bismuth copper oxide (BiCuO3) (space group No. 161) / ML-r2SCAN+U / bulk modulus B: 122 GPa